GaSb(110)/CsF(100) junction by ML-r2SCAN+rVV10 with HSE06 band edges -> valence band offset of GaSb with respect to CsF 2.9 eV
Pmn21 Cu2CdSiS4(010) on R-3m Sr3V2O8(01-12), fit 2 by ML-r2SCAN+rVV10 with HSE06 band edges -> valence band offset of Cu2CdSiS4 with respect to Sr3V2O8 2.5 eV